Estimates for ideal, clean interfaces

Task: estimate the surrogate r²SCAN+rVV10 result for F4̄3m GaSb(110) with a P6₃/mmc Lu(101̄1) overlayer (remark: this method failed a lab check: work of separation).
Answer: work of separation 2.29 J/m²

Q: What does surrogate r²SCAN+rVV10 give for I4̄2d CuInSe₂(101) with a Fm3̄m Co(111) overlayer (remark: this method failed a lab check: work of separation)?
A: The work of separation is 1.81 J/m².

Q: What does surrogate r²SCAN+rVV10 give for P4₂/mbc SeO₂(100) with a P2₁/c MoO₂(010) overlayer (remark: this method failed a lab check: work of separation)?
A: The work of separation is 1.02 J/m².

Q: What does surrogate r²SCAN+rVV10 give for I4₁/a BaWO₄(001) with a Fm3̄m PtSn₂(111) overlayer (remark: this method failed a lab check: work of separation)?
A: The work of separation is 0.4 J/m².

Q: What does surrogate r²SCAN+rVV10 give for Pm3̄m SmRh(110) with an I4₁md NbP(101) overlayer?
A: The work of separation is 3.11 J/m².

Task: estimate the surrogate r²SCAN+rVV10 result for Fm3̄m CoSi₂(111) with a P6₃/mmc Sm(0001) overlayer.
Answer: work of separation 3.96 J/m²

Task: estimate the surrogate r²SCAN+rVV10 result for P63mc ZnO(10-10) on R-3m NaRhO2(0001).
Answer: work of separation 1.28 J/m²

Task: estimate the surrogate r²SCAN+rVV10 result for Pnnm Zr2Se(100) on Ibam Ba2ZnSb2(011) (remark: this method failed a lab check: work of separation).
Answer: work of separation 1.15 J/m²

Task: estimate the surrogate r²SCAN+rVV10 result for I4₁/amd SrCu₂O₂(100) with a Pnnm FeP₂(001) overlayer.
Answer: work of separation 1.53 J/m²

Q: What does surrogate r²SCAN+rVV10 give for Pm3̄m VIr₃(110) with a Pm3̄m Cu₃Au(100) overlayer?
A: The work of separation is 4.08 J/m².

Task: estimate the surrogate r²SCAN+rVV10 result for the interface between Al(111) and Zr-terminated SrZrO₃(010) (remark: this method failed a lab check: a work of adhesion's change between two substrates).
Answer: work of separation 1.16 J/m²

Q: What does surrogate r²SCAN+rVV10 give for P3̄m1 Pr₂O₂S(0001) with an I4/mmm TiGa₃(101) overlayer (remark: this method failed a lab check: work of separation)?
A: The work of separation is 1.29 J/m².

Task: estimate the surrogate r²SCAN+rVV10 result for I4/mmm In(001) with a Fm3̄m Co₂MnGa(110) overlayer.
Answer: work of separation 2.12 J/m²

Q: What does surrogate r²SCAN+rVV10 give for F4̄3m CuCl(110) with a P3̄m1 Cs₂PtC₂(101̄0) overlayer?
A: The work of separation is 0.47 J/m².

Task: estimate the surrogate r²SCAN+rVV10 result for P63/mcm Zr5Si3(10-10) on Fm-3m Ir(111).
Answer: work of separation 5.35 J/m²

Q: What does surrogate r²SCAN+rVV10 give for the interface between Ti(0001) and MgF₂(101) (remark: this method failed a lab check: a work of adhesion's change between two substrates)?
A: The work of separation is 1.16 J/m².